Surrogate-model predictions

zinc-blende ZnTe (F-43m), diffusion of the Br_Te-V_Te complex, q = +3 by ML-predicted HSE06 hybrid DFT -> migration barrier 1.39 eV
monoclinic ZrO2 (P21/c), Fe_i–Mo_Zr center by estimated HSE06 hybrid DFT (remark: shallow levels aren't counted) -> (5+/4+) thermodynamic transition level below the conduction band edge 4.12 eV
zinc-blende GaSb, Te_Sb–C_Ga center by estimated HSE06 hybrid DFT -> E_b for neutral defects (isolated defects minus complex) 0.9 eV
zinc-blende ZnSe, Ti_Zn–In_Zn center by ML-estimated HSE06 hybrid DFT -> E_b for In_Zn⁺ + Ti_Zn⁰ -> (In_Zn-Ti_Zn)⁺ (isolated defects minus complex) 0.13 eV
rhombohedral LaAlO3 (R-3c), Cu on La's site next to Hf on Al's site by ML-HSE06 hybrid DFT (remark: shallow levels aren't counted) -> donor ionization energy (+/0) 4.51 eV
anatase TiO2, Y_Ti–C_O center by ML-predicted HSE06 hybrid DFT -> E_b for C_O⁶⁺ + Y_Ti⁻ -> (C_O-Y_Ti)⁵⁺ (isolated defects minus complex) 0.7 eV
wurtzite ZnO (P63mc), interstitial vanadium atom adjacent to an interstitial lithium atom by ML-estimated HSE06 hybrid DFT -> E_b for Li_i⁺ + vanadium_i³⁺ -> (Li_i-vanadium_i)⁴⁺ (isolated defects minus complex) -1.19 eV
2H-MoS2 (P63/mmc), O_i–Cu_i center by ML-predicted HSE06 hybrid DFT (remark: shallow levels aren't counted) -> acceptor ionization energy (0/-) 1.4 eV
orthorhombic YF3 (Pnma), interstitial hafnium diffusion, q = +2 by surrogate r2SCAN meta-GGA -> migration barrier 1.76 eV
wurtzite AlN (P63mc), Ta_Al–Sn_Al center by ML-HSE06 hybrid DFT -> E_b for Fermi energy at the conduction band edge (isolated defects minus complex) 0.93 eV
zinc-blende InP, Ga_P–Be_In center by ML-predicted HSE06 hybrid DFT -> E_b for neutral defects (isolated defects minus complex) 1.43 eV
zinc-blende BAs, La_B–As_B center by estimated HSE06 hybrid DFT (remark: shallow levels aren't counted) -> (+/0) thermodynamic transition level above the valence band edge 1.24 eV
zinc-blende GaAs (F-43m), Ti on Ga's site next to Zn on Ga's site by ML-predicted HSE06 hybrid DFT -> E_b for neutral defects (isolated defects minus complex) 1.01 eV
diamond-cubic Ge, Zn_Ge–C_Ge center by estimated HSE06 hybrid DFT -> E_b for Fermi energy at the conduction band edge (isolated defects minus complex) 0.4 eV
monoclinic HfO2, Hf_i–Lu_Hf center by ML-estimated HSE06 hybrid DFT -> E_b for Lu_Hf⁻ + Hf_i³⁺ -> (Lu_Hf-Hf_i)²⁺ (isolated defects minus complex) 1.04 eV
zircon-type ZrSiO4, Nb_Zr–La_Zr center by surrogate HSE06 hybrid DFT (remark: shallow levels aren't counted) -> acceptor ionization energy (0/-) 4.12 eV
wurtzite GaN (P63mc), Fe_i–Y_Ga center by estimated HSE06 hybrid DFT -> E_b for neutral defects (isolated defects minus complex) 0.29 eV
β-Ga2O3, Mo_Ga–Be_Ga center by ML-predicted HSE06 hybrid DFT -> E_b for neutral defects (isolated defects minus complex) 2.5 eV
cubic Y2O3, Hf_Y–C_Y center by estimated HSE06 hybrid DFT (remark: shallow levels aren't counted) -> (2-/3-) thermodynamic transition level below the conduction band edge 0.7 eV
4H-SiC, N_i–B_C center by ML-predicted HSE06 hybrid DFT -> E_b for neutral defects (isolated defects minus complex) 2.21 eV
HfZrO4 (Pc), La on Zr's site next to Zn on Zr's site, an ordered alloy by surrogate HSE06 hybrid DFT -> E_b for neutral defects (isolated defects minus complex) 1.14 eV
α-Al2O3 (R-3c), Ca on Al's site next to Mo on Al's site by surrogate HSE06 hybrid DFT -> E_b for Ca_Al⁻ + Mo_Al²⁺ -> (Ca_Al-Mo_Al)⁺ (isolated defects minus complex) 1.08 eV
low quartz (SiO2), Si_i–Be_Si center by estimated HSE06 hybrid DFT -> E_b for neutral defects (isolated defects minus complex) 8.96 eV
rutile SnO2, Cu_i–Ca_Sn center by ML-estimated HSE06 hybrid DFT -> E_b for neutral defects (isolated defects minus complex) 4.82 eV